Formula; Space group; Method; Bulk modulus B [GPa]
La2SnCrBi; P4/mmm; ML-r2SCAN+rVV10; 57